## InAlSb (In content 56.25%)/InAlSb (In content 87.5%) heterojunction, pseudomorphic on InSb(110)
ML-HSE06 + spin-orbit coupling results
remark: this method failed a lab check
band offset VBM(first layer) − VBM(second layer): -0.06 eV

## Ge0.72Al0.28O1.86 glass
ML-r2SCAN+rVV10 results
remark: a learned potential made the glass
Young's modulus (Y): 62 GPa

## orthorhombic AgCd2GaS4(100) covered by tetragonal titanium hydride (112)
ML-r2SCAN+rVV10 results
remark: this method failed a lab check
W_sep: 1.37 J m-2

## amorphous Fe47Y30P23 oxide
ML-r²SCAN results
remark: a learned potential made the glass
zero-frequency dielectric constant: 12.7